Within ML-r2SCAN+rVV10 with HSE06 band edges, monolayer α-In2Se3 (octahedral In down) on VS2 (remark: this method failed a lab check) is found to have an E_c − E_F at the interface of 0.24 eV.
monolayer phosphorene on Zr(0001) was studied in ML-r2SCAN+rVV10 with HSE06 band edges (remark: this method failed a lab check), where its E_c − E_F at the interface equals 0.80 eV.